Note: every value here is a machine-learned estimate of the named method's result; none was calculated or measured. Some random noise has been added.

For a vacant site bordered by three P and one Ga in substitutional positions in diamond-cubic Ge (remark: all defects neutral), the total vacancy-dopant binding energy expected from ML-estimated HSE06 hybrid DFT is 4.6 eV.
Checked the ML-estimated HSE06 hybrid DFT binding energy (positive if they attract) (between neutral defects) for La at a substitutional site complexed with S at a substitutional site in germanium and got 2.58 eV.
At the ML-estimated HSE06 hybrid DFT level, the vacancy-dopant cluster binding energy (amount by which the neutral cluster lies below all its isolated neutral parts) for a cluster of one P and two Ga substituted next to a vacancy in diamond cubic Si (Fd-3m) is about 4.3 eV.
The ML-estimated HSE06 hybrid DFT number for the binding energy (positive if they attract) (between neutral defects) of the (Ta_i + Ti_i) complex in Ge is 1.4 eV.
Applied to a Fe–Ni defect pair (Fe_Si–Ni_i) in zinc blende SiGe (F-43m, long-range-ordered alloy), ML-estimated HSE06 hybrid DFT gives the E_bind (isolated defects minus complex) for neutral pair from neutral constituents as about 1.4 eV.
Checked the ML-estimated HSE06 hybrid DFT pair binding energy for neutral defects (positive = bound) for La on Si's site next to Li on Si's site in diamond cubic Si (Fd-3m) and got 3.5 eV.
Q: What is the ML-estimated HSE06 hybrid DFT pairing energy for neutral defects (positive means attraction) for Sb on Si's site next to interstitial Cl in diamond cubic Si (Fd-3m)? A: about 0.7 eV.
ML-estimated HSE06 hybrid DFT puts the association energy for neutral pair from neutral constituents (positive = bound) for Al on Ge's site next to interstitial H in zinc-blende SiGe (F-43m, an ordered alloy) at 1.7 eV.
Within the ML-estimated HSE06 hybrid DFT approximation, the incremental binding energy (separate cluster and interstitial minus the combined complex, all neutral) for one gold atom in an interstitial position trapped by a vacant site bordered by two Be in substitutional positions in Ge takes the value 4.6 eV.
Based on ML-estimated HSE06 hybrid DFT, the complex binding energy (positive means attraction) for neutral pair from neutral constituents for a pair made of Li on the Ge site and an interstitial Na atom in zinc blende Si0.5Ge0.5 (F-43m, No. 216, an ordered alloy) is estimated at 1.9 eV.
With exchange and correlation described by ML-estimated HSE06 hybrid DFT, the binding energy (positive if they attract) (between neutral defects) for B on Si's site next to interstitial Zr in diamond cubic Si (Fd-3m) is about 1.76 eV.
